Properties predicted by machine learning for known or invented materials (not first-principles results):

| Crystal | Symmetry | Theory | ΔH$_f$ [eV/atom] |
|---|---|---|---|
| La5Hf2O12 | C2/m | ML-r2SCAN | -3.65 |